ML estimates for possibly hypothetical materials (not first-principles results):

With ML-r2SCAN+rVV10, we obtain for Na$_{7}$AgSi$_{8}$O$_{8}$N$_{8}$ (P1, #1) a conduction-band effective mass of 0.54 m0. With ML-DFT-r2SCAN, we obtain for the a-SiO$_{2}$/Be$_{3}$Au interface (remark: a learned potential made the glass) an unrelaxed work of separation of 1.71 J/m2. With ML-DFT-r2SCAN, we obtain for a (010)-oriented C$_{3}$H$_{9}$N$_{3}$O$_{2}$ surface (P2$_{1}$2$_{1}$2$_{1}$, #19) an ionization potential of 5.88 eV. With ML-DFT-r2SCAN, we obtain for MgSc$_{3}$O$_{6}$ (P2/m, #10) a bulk modulus K of 163 GPa. Calculations on Cl substituting for O (Cl$_\text{O}$) in Rb$_{2}$SbO(OH)$_{5}$ (P$\bar{1}$, #2) with ML-DFT-HSE06 (remark: further charges may be stable) yield a (+1/0) charge transition level above the VBM of 3.76 eV. With ML-PBEsol + SOC, we obtain for Zr$_{3}$S$_{4}$ (Cmmm, #65) an electrical resistivity at 300 K of 39.2 μΩ cm. Calculations on Mg$_{26}$ZnO$_{27}$ (F$\bar{4}$3m, #216) with ML-DFT-r2SCAN yield a bulk modulus K of 149 GPa. With ML-DFT-HSE06, we obtain for amorphous Te-Ge-Ga (17 at.% Ge and 14 at.% Ga, balance Te) (remark: a learned potential made the glass) a predicted bandgap energy with band tails omitted of 1.29 eV. Calculations on the Sr$_{3}$Fe$_{2}$O$_{5}$Br$_{2}$ homobilayer with ML-r2SCAN+rVV10 (remark: this method failed a lab check) yield an ideal work of separation of 0.317 J/m2. With ML-r2SCAN+rVV10, we obtain for amorphous hafnium yttrium oxide (Hf$_{0.91}$Y$_{0.09}$O$_{1.955}$) (remark: a learned potential made the glass) a ρ of 9.17 g/cc. Calculations on a-Mg-Sc-Al-Ta-O (cation ratio Mg:Sc:Al:Ta = 78:9:8:5) with ML-DFT-r2SCAN (remark: a learned potential made the glass) yield a ΔE$_{f}$ of -2.91 eV per atom. With ML-DFT-r2SCAN, we obtain for YTiPtIr (F$\bar{4}$3m, #216) a predicted band gap of 0.00 eV. With an ML model of a dielectric-dependent hybrid + SOC, we obtain for Ba$_{0.5}$Pb$_{0.5}$Hf$_{0.5}$Ti$_{0.5}$O$_{3}$/BaHf$_{0.5}$Sn$_{0.5}$O$_{3}$ on PbSnO$_{3}$(001) (remark: this method failed a lab check) a VBO (Ba$_{0.5}$Pb$_{0.5}$Hf$_{0.5}$Ti$_{0.5}$O$_{3}$ − BaHf$_{0.5}$Sn$_{0.5}$O$_{3}$) of 0.99 eV. With ML-DFT-r2SCAN, we obtain for LiAgGa$_{2}$O$_{4}$ (P$\bar{3}$m1, #164) (temperature: 300) a κ$_{L}$ (avg., isotopically pure, 300 K, r2SCAN-BTE) of 16.1 W m⁻¹ K⁻¹. With ML-r2SCAN+rVV10, we obtain for amorphous MgSiNbON (19.6 at.% Mg, 17.2 at.% Si, 3.2 at.% Nb, 55.8 at.% O and 4.2 at.% N) (remark: a learned potential made the glass) an energy of formation of -2.84 eV per atom. With ML-r2SCAN+rVV10, we obtain for Cs$_{2}$SBr$_{4}$Cl$_{2}$ (I4/mmm, #139) a conduction-band effective mass of 0.49 m0. With ML-DFT-r2SCAN, we obtain for Hf3Si2NiC4 (Cmcm) a plasma energy ħω_p of 3.36 eV. With ML-r2SCAN with HSE06 band edges, we obtain for Li substituting for Zn (Li$_\text{Zn}$) in BaLa$_{2}$ZnO$_{5}$ (I4/mcm, #140) (under the most favorable growth conditions for the defect) (remark: further charges may be stable) a ΔH$_{f}$ (E$_{F}$ = E$_{VBM}$ + E$_{g}$/2) of -0.84 eV. Calculations on amorphous Ba53Ti47 oxide with ML-DFT-r2SCAN (remark: a learned potential made the glass) yield an ε$_{s}$ of 15.3. Calculations on the (11-20) surface of Sr2AgO2Cl (R3m) with ML-DFT-r2SCAN yield an ionization potential of 4.21 eV. Calculations on Li substituting for Sr (Li$_\text{Sr}$) in Sr$_{3}$AlAs$_{3}$ (Cmce, #64) (under the most favorable growth conditions for the defect) with ML-r2SCAN+rVV10 with HSE06 band edges (remark: further charges may be stable) yield a ΔH$_{f}$ (E$_{F}$ = E$_{VBM}$ + E$_{g}$/2) of 0.85 eV. Calculations on MoSbO$_{5}$ (P1, #1) (temperature: 300 K) with ML-r2SCAN+rVV10 yield a lattice thermal conductivity without isotope scattering of 6.9 W m⁻¹ K⁻¹. With ML-r2SCAN+rVV10, we obtain for a (10$\bar{1}$0)-oriented Zr$_{27}$O$_{11}$ surface (P321, #150) a γ$_{surf}$ of 2.07 J/m2. With ML-DFT-r2SCAN, we obtain for the (10-1) surface of SrTa2AsHO9 (P-1) (from the bulk band edges) an ionization potential of 7.51 eV. Calculations on Li$_{2}$BeSnSe$_{2}$S$_{2}$ (Fmm2, #42) with ML-DFT-HSE06 yield a predicted band gap of 2.47 eV. Calculations on the Ir(100)/ML HfS$_{2}$ contact with ML-r2SCAN+rVV10 yield an unrelaxed work of separation W$_{sep}$ of 2.03 J/m2. Calculations on amorphous GeAlLaON (14.3 at.% Ge, 14.3 at.% Al, 11.1 at.% La, 47.7 at.% O and 12.7 at.% N) with an ML model of a learned potential yield a ρ of 4.51 g/cc. With ML-DFT-r2SCAN, we obtain for CuGaMo$_{2}$O$_{8}$ (C2/c, #15) an ε$_{s}$ of 24.3. With ML-DFT-r2SCAN, we obtain for WZnOs (Immm) a bulk modulus K of 270 GPa. With ML-r2SCAN with HSE06 band edges, we obtain for Hg substituting for In (Hg$_\text{In}$) in ordered In$_{0.5}$Ga$_{0.5}$P (I$\bar{4}$2d, #122) (under the most favorable growth conditions for the defect) (remark: further charges may be stable) a ΔH$_{f}$ (E$_{F}$ = E$_{VBM}$ + E$_{g}$/2) of 0.43 eV. Calculations on amorphous In-Sb-Ge (22 at.% Sb and 14 at.% Ge, balance In) with ML-r2SCAN with HSE06's shift (remark: a learned potential made the glass; this method failed a lab check) yield a predicted Tauc band gap of 0.35 eV. With ML-DFT-r2SCAN, we obtain for Ca$_{2}$Pd$_{4}$AlGe$_{3}$ (P$\bar{4}$m2, #115) a formation energy from the elements of -0.76 eV per atom.